Values estimated by a neural network for possibly hypothetical materials.

According to ML-r2SCAN+rVV10, a bilayer of Cr<sub>3</sub>S<sub>4</sub> (remark: this method failed a lab check) has a separation energy per unit area of 0.366 J/m^2.